ML-DFT-r2SCAN predicts that barium thioaluminate (BaAl2S4) in #66 has an optical permittivity ε_opt of 4.1.
ML-RPBE gives the CoTc3PdO10 (11-23) surface in #166 an Ead of N using RPBE of 1.1 eV.